Estimated by a model fitted to DFT

ML-predicted HSE06 run on wurtzite ZnO in P63mc, Ga on O's site next to Si on O's site (remark: shallow levels aren't counted) finished: thermodynamic +1/-1 level above the valence band = 2.03 eV
ML-predicted HSE06 run on crystalline InGaZnO4, with Ga and Zn ordered in rows, Fe_In-V_Ga complex (remark: shallow levels aren't counted) finished: transition level above valence band (+1/0) = 0.42 eV
ML-estimated HSE06 run on monoclinic HfO2, nearest-neighbor pair of interstitial fluorine and copper at a hafnium site (remark: shallow levels aren't counted) finished: transition level above valence band (0/-1) = 0.97 eV
ML-estimated HSE06 run on 3C-SiC, Be_C-Ga_C complex (remark: shallow levels aren't counted) finished: +1/0 thermodynamic level (from VBM) = 0.79 eV
surrogate HSE06 run on α-quartz SiO2, first-neighbour pair formed by a single O interstitial and one Li atom in an interstitial position (remark: shallow levels aren't counted) finished: transition level above valence band (+1/0) = 2.7 eV
estimated HSE06 run on HfZrO4 in Pc, magnesium at a zirconium site paired with the oxygen vacancy, an ordered alloy (remark: shallow levels aren't counted) finished: -1/-2 level relative to the VBM = 4.56 eV
ML-estimated HSE06 run on wurtzite AlN in P63mc, Nb on the Al sublattice with the Mn_Al substitutional defect as its nearest neighbour (remark: shallow levels aren't counted) finished: +1/0 charge-state transition energy above the VBM = 3.38 eV
ML-estimated HSE06 run on hexagonal La2O3, Sn_La substitution beside carbon replacing a lanthanum atom (remark: shallow levels aren't counted) finished: ε(+3/+2) above the valence band maximum = 0.58 eV
surrogate HSE06 run on wurtzite GaN, Nb atom occupying a Ga site paired with a Zn_Ga substitution (remark: shallow levels aren't counted) finished: transition level above valence band (+1/0) = 2.55 eV
estimated HSE06 run on rutile SnO2, complex of the Zn-on-Sn substitution and substitutional Mg on the Sn site at nearest-neighbour separation (remark: shallow levels aren't counted) finished: thermodynamic -1/-2 level above the valence band = 1.53 eV
surrogate HSE06 run on m-ZrO2, vacancy of Zr next to a vacancy of Zr (remark: shallow levels aren't counted) finished: thermodynamic charge transition level (-2/-3) from the valence band = 2.15 eV
ML-estimated HSE06 run on anatase TiO2, nearest-neighbor pair of substitutional W on the Ti sublattice and a S atom occupying an O site (remark: shallow levels aren't counted) finished: transition level above valence band (+4/+2) = 1.97 eV